ML-r2SCAN+rVV10 with HSE06 band edges gives the SrBi₂Ta₂O₉(100) [Cmc2₁]/BaF₂(111) [Fm3̄m] heterointerface a barrier height for holes going from SrBi₂Ta₂O₉ to BaF₂ of 2.13 eV.
ML-r2SCAN with HSE06 band edges predicts that NiSb/Si(100) (remark: this method failed a lab check) has an n-SBH of 0.58 eV.
ML-r2SCAN+rVV10 predicts that double-layer CuSe₂I (remark: this method failed a lab check) has a work of separation of 0.277 J/m2.
ML-HSE06 predicts that monoclinic Sn₂TeSe (C2/c) has an estimated energy gap of 0.09 eV.